non-crystalline Si$_{0.53}$Al$_{0.4}$Sc$_{0.07}$O$_x$N$_y$ (N/(N+O) = 0.35)
functional: an ML model of a learned potential
density (d): 2.84 g/cm3